Calculated results with some random noise added

monoclinic ZrO2, O-site Cl neighboring Zr-site Hf | approximate hybrid DFT (HSE06) | association energy (energy released on pairing) for neutral pair from neutral constituents -0.2 eV
4H-SiC in #186, C-site B neighboring C-site Cl | approximate hybrid DFT (HSE06) | association energy (energy released on pairing) for B_C′ + Cl_C′ ⇌ (B_C-Cl_C)′′ 0.45 eV
diamond cubic Si, B on a lattice site neighboring an interstitial Li atom | approximate hybrid DFT (HSE06) | association energy (energy released on pairing) for B_Si′ + Li_i^{•} ⇌ (B_Si-Li_i)^{×} 0.68 eV
α-Al2O3 in #167, Al-site Ge neighboring Al-site Hf | approximate hybrid DFT (HSE06) | association energy (energy released on pairing) for Ge_Al^{•} + Hf_Al^{•} ⇌ (Ge_Al-Hf_Al)^{••} -0.3 eV
quartz (SiO2) in #154, O-site F neighboring Si-site Sn | approximate hybrid DFT (HSE06) (remark: the host may rearrange around F_O–Sn_Si(-1)) | association energy (energy released on pairing) for F_O′ + Sn_Si^{×} ⇌ (F_O-Sn_Si)′ 3.32 eV
monoclinic HfO2 in #14, Hf-site Lu neighboring Hf-site Ta | approximate hybrid DFT (HSE06) | association energy (energy released on pairing) for Fermi level at the host's own trapped hole's level 0.13 eV
wurtzite GaN, N-site S neighboring N-site S | approximate hybrid DFT (HSE06) | association energy (energy released on pairing) for Fermi level at the valence band maximum -0.47 eV
zinc-blende GaAs in F-43m, Cu on Ga's site next to Se on As's site | approximate hybrid DFT (HSE06) | association energy (energy released on pairing) for Cu_Ga′ + Se_As^{•} ⇌ (Cu_Ga-Se_As)^{×} 0.71 eV
2H-WS2 in #194, S-site O neighboring W-site Re | approximate hybrid DFT (HSE06) (remark: the donor level of Re_W is probably too deep) | association energy (energy released on pairing) for Fermi level at the conduction band minimum -0.01 eV
HfSiO4 in #141, Si-site B neighboring antisite Si on the Hf sublattice | approximate hybrid DFT (HSE06) | association energy (energy released on pairing) for B_Si′ + Si_Hf′′ ⇌ (B_Si-Si_Hf)′′′ -0.38 eV
cubic In2O3, In-site Al neighboring In-site Zn | approximate hybrid DFT (HSE06) | association energy (energy released on pairing) for neutral pair from neutral constituents 0.13 eV
hexagonal BN, B-site Be neighboring B-site Si | approximate hybrid DFT (HSE06) | association energy (energy released on pairing) for neutral pair from neutral constituents 3.52 eV